Surrogate-model predictions for real and hypothetical materials (not simulated directly)

Calculations on PrRh3B2 in P6/mmm with ML-r2SCAN+rVV10 (remark: 4f levels left out) yield a predicted bandgap energy of 0.00 eV.